According to ML-r²SCAN+rVV10, bilayer CrPSe4 (remark: this method failed a lab check) has a work of separation of 0.27 J/m².
At the ML-HSE06 level, Lu7Ag5GeO12F (Pc) shows a predicted band gap of 0.2 eV.
According to ML-r²SCAN with HSE06's shift, melt-quenched amorphous Si20Ge18Se62 (remark: a learned potential made the glass; this method failed a lab check) has a predicted Tauc gap of 1.8 eV.
According to ML-r²SCAN+rVV10, S10H9NO6 (P-1) has a mean electron mass of 6 electron masses.
According to ML-r²SCAN+rVV10, Ba2SnBiSb (Pmmn, No. 59) has a predicted band gap of 0.0 eV.
According to ML-r2SCAN, Zn3ZrTi2N6 (Cmc21) has an electronic permittivity by r2SCAN of 8.
At the ML-r²SCAN+rVV10 level, Ag16Cu15RuTe24Se8 (P1, No. 1) shows a bulk modulus of 58 GPa.
According to ML-r2SCAN, the (001) surface of La2AgSbS5 (Cmc21) has a surface energy of 0.5 J/m².
At the ML-r2SCAN level, a-Ni70La13W17 (remark: a learned potential made the glass; the modulus is about 15% above a fully relaxed glass's) shows a Young's modulus of 97 GPa.
At the ML-r²SCAN+rVV10 level, BaLa2Te4 (Pnma) shows a shear modulus of 19 GPa.
According to ML-r2SCAN, the (20-21) surface plane of ordered Sc0.5Al0.5HfN (P6_3/mmc, No. 194) has a surface energy of 1.8 J/m².
At the ML model of a dielectric-dependent hybrid + SOC level, a PbZr0.25Ti0.75O3/Sr0.5Pb0.5ZrO3 heterostructure, strained to BaHf0.5Sn0.5O3 (001) (remark: this method failed a lab check) shows an electron barrier from the first layer into the second of 1.9 eV.
According to ML-r²SCAN with HSE06's shift, melt-quenched amorphous 50.6HfO2-37.1SiO2-12.4Al2O3 (mol%) (remark: a learned potential made the glass; this method failed a lab check) has a predicted Tauc gap of 5.9 eV.
According to ML-r²SCAN+rVV10 with HSE06 band edges, P4/mmm MnPt(001) on R-3m NaInSe2(10-14) (remark: this method failed a lab check) has an electron barrier of 0.0 eV.
At the ML model of the study of a defect (r²SCAN+rVV10, against HSE06's band edges, with one trapped carrier's self-interaction removed) level, a sulfur atom occupying an iodine lattice site in Ge3I4Cl2 (P-3m1, No. 164) (remark: further charges may be stable) shows a defect's formation energy in mid-gap, under the growth that favours it of 0.2 eV.
According to ML-r²SCAN+rVV10, single-layer arsenene supported on W(111) has a unrelaxed work of separation of 4.9 J/m².
At the ML-r2SCAN level, Bi6ScNb3O18 (P1, No. 1) shows a static permittivity of 66.
At the ML-r²SCAN with HSE06 band edges level, a ScZn/AlGaN2(0001) Schottky junction (remark: this method failed a lab check) shows an electron barrier of 1.2 eV.
According to ML-r²SCAN+rVV10, V2GaC(0001) (P6_3/mmc) on CuAlO2(10-10) (P6_3/mmc) (remark: this method failed a lab check) has a work of separation of 2.5 J/m².
According to ML-PBEsol, La4CeMg6Cu5Ni7 (P-3m1, No. 164) has a shear modulus of 25 GPa.
According to ML-r²SCAN+rVV10, GaSbTe2 (R-3m, No. 166) has a predicted band gap of 0.0 eV.
At the ML-r2SCAN level, Mn6Cu13Ir2Au3 (C2/m, No. 12) shows a shear modulus of 57 GPa.
At the ML-r²SCAN+D3 level, amorphous Te21As23S56 (remark: a learned potential made the glass) shows a formation energy of 0.0 eV/atom.
At the ML-r2SCAN level, Li2Nb3O5Cl7 (C2/c, No. 15) (remark: without LO-TO splitting) shows a top optical phonon of 904 cm⁻¹.
At the ML-r²SCAN with HSE06 band edges level, a RhGa/GaN(000-1) Schottky junction (remark: this method failed a lab check) shows an electron barrier of 1.4 eV.
According to ML-r2SCAN, RbLiDy2O4 (P63/mmc) has a shear modulus of 48 GPa.
At the ML-HSE06 level, melt-quenched amorphous 87SiO2-6.2Y2O3-4Al2O3-2.8Ta2O5 (mol%) (remark: a learned potential made the glass) shows a predicted gap with tail states of 5.7 eV.
According to ML-HSE06, CuZr2Pd4 (Fd-3m, No. 227) has a predicted band gap of 0.0 eV.
According to ML-r²SCAN+rVV10, melt-quenched amorphous Ti0.67Al0.33O0.734N0.734 (remark: a learned potential made the glass) has a Young's modulus of 167 GPa.
At the ML-r2SCAN level, a neutral rhenium vacancy defect in Re7MnB16 (P-6m2, No. 187) (in the rhenium-rich limit) shows a defect formation energy of 3.7 eV.
At the ML-r²SCAN with HSE06 band edges level, a nitrogen atom occupying an oxygen lattice site in ordered Mg0.5Zn0.5O (P3m1, No. 156) (Δμ at the growth limit of lowest defect ΔHf) (remark: further charges may be stable) shows a formation energy with Fermi level in mid gap of 2.6 eV.
At the ML-r2SCAN level, CaHfGe2S6 (Fm-3m, No. 225) shows an electronic permittivity by r2SCAN of 6.7.